Surrogate-model predictions

* YB₆ (110) [Pm-3m]/CrN (100) [Fm-3m] interface: ML-r2SCAN+rVV10 (remark: this method failed a lab check: work of separation) work of separation 2.88 J/m2
* OsSi (110) [P2₁3]/Ag₂MoO₄ (110) [Fd-3m] interface: ML-r2SCAN+rVV10 work of separation 2.26 J/m2
* SnWO₄ (010) [Pnna]/YTaO₄ (001) [P2/c] interface: ML-r2SCAN+rVV10 work of separation 0.56 J/m2
* P-421c Pd4Se(100) on C2/m Pt3Si(10-1): ML-r2SCAN+rVV10 work of separation 3.28 J/m2
* TlSbTe₂ (11-20) [R-3m]/MgSe (100) [Fm-3m] interface: ML-r2SCAN+rVV10 work of separation 0.35 J/m2
* Mo(110) on RhSi(110) (FeSi structure): ML-r2SCAN+rVV10 (remark: this method has passed no lab check, and failed one on pairs that react) work of separation 4.04 J/m2
* TiAl₃ (001) [I4/mmm]/LaPb₃ (100) [Pm-3m] interface: ML-r2SCAN+rVV10 work of separation 1.94 J/m2
* Sn (101) [I4₁/amd]/ZnCl₂ (100) [Pna2₁] interface: ML-r2SCAN+rVV10 (remark: this method failed a lab check: work of separation) work of separation 0.5 J/m2
* TiB₂ (10-11) [P6/mmm]/CdS (110) [F-43m] interface: ML-r2SCAN+rVV10 (remark: this method failed a lab check: work of separation) work of separation 1.56 J/m2
* YSi₂ (10-11) [P6/mmm]/Ti₂O (10-10) [P-3m1] interface: ML-r2SCAN+rVV10 work of separation 3.31 J/m2
* W (110) [Im-3m]/Zr₂InN (0001) [P6₃/mmc] interface: ML-r2SCAN+rVV10 work of separation 5.09 J/m2
* Cd (0001) [P6₃/mmc]/ScNbO₄ (010) [P2/c] interface: ML-r2SCAN+rVV10 (remark: this method failed a lab check: work of separation) work of separation 0.51 J/m2
* LiPd (10-11) [P-6m2]/NbSb₂ (001) [C2/m] interface: ML-r2SCAN+rVV10 work of separation 2.19 J/m2
* Ir₂Si (010) [Pnma]/ThN (100) [Fm-3m] interface: ML-r2SCAN+rVV10 work of separation 3.21 J/m2
* C2/m MnPS3(001) on P63mc CdBr2(0001): ML-r2SCAN+rVV10 work of separation 0.19 J/m2
* Y₂BiO₂ (101) [I4/mmm]/Li₂PdO₂ (001) [Immm] interface: ML-r2SCAN+rVV10 (remark: this method failed a lab check: work of separation) work of separation 1.54 J/m2